{"formula": "Sr2Au4Sn3Ge", "sg": "P-4m2", "xc": "ML-r2SCAN", "resistivity times mean free path [×10⁻¹⁶ Ω m²]": 16.4}
{"formula": "Gd5InS8", "sg": "I-4", "xc": "ML-r²SCAN+rVV10 shifted to the HSE06 gap", "birefringence at 589 nm": 0.163}
{"formula": "Fe3Au2", "sg": "I4/mmm", "xc": "ML-r2SCAN", "highest plasma frequency [eV]": 6.66}
{"formula": "AgMo14O36", "sg": "Immm", "xc": "ML-r2SCAN", "size of the spin polarisation at Fermi level [%]": 7.3}
{"formula": "Ti4Al4SnPt3Rh4", "sg": "I-4m2", "xc": "ML-r2SCAN", "unscreened plasma energy of free electrons [eV]": 2.27}
{"formula": "MoRu3", "sg": "P4/mmm", "xc": "ML-r2SCAN", "reflectance (dip in reflectance) [%]": 67.1}
{"formula": "Gd2W3O12", "sg": "Pba2", "case": "T = 300 K", "xc": "ML-r2SCAN", "frequency below which heat is carried (50%) [cm-1]": 29.3}
{"formula": "Sr2Pd3PtAl4", "sg": "P-4m2", "xc": "ML-r2SCAN", "colour CIELAB (L*)": 86.9}
{"formula": "Ca2MgMoSe6", "sg": "P2_1/c", "xc": "ML-r2SCAN", "gap slope with pressure [meV/GPa]": -15}
{"formula": "K4Mo3O8", "sg": "C2", "xc": "ML-r²SCAN+U", "largest atomic moment [μB]": 0.97}
{"formula": "KPuSe2", "sg": "R-3m", "xc": "ML-r²SCAN+rVV10 shifted to the HSE06 gap", "birefringence at 589 nm": 0.51}
{"formula": "Na2CuSbS3", "sg": "P21/c", "xc": "ML-r2SCAN", "density [g/cm³]": 3.49}